According to ML-r²SCAN, Ni9P2Pt [P2/m] has a formation energy per atom of -0.3 eV atom⁻¹.